Surrogate-model predictions

* alpha-Al2O3, one F atom in an interstitial position immediately neighbouring substitutional La on the Al site: ML-predicted HSE06 (remark: shallow levels aren't counted) +1/0 thermodynamic level (from VBM) 1.14 eV
* rhombohedral LaAlO3, nearest-neighbour pair of Ni substituting for La and the B-on-La substitution: estimated HSE06 (remark: shallow levels aren't counted) (-4/-5) level measured from the valence band maximum 4.99 eV
* monoclinic ZrO2, nearest-neighbor pair of substitutional Zn on the Zr sublattice and a Ga atom occupying a Zr site: ML-HSE06 (remark: shallow levels aren't counted) position of the +1/0 level above the VBM 0.53 eV
* Hf0.5Zr0.5O2 in hafnia's polar orthorhombic form, with Hf and Zr in alternate (001) planes, substitutional Fe on the Hf site adjacent to W at a site normally held by Hf: surrogate HSE06 (remark: shallow levels aren't counted) transition level above valence band (-2/-3) 4.95 eV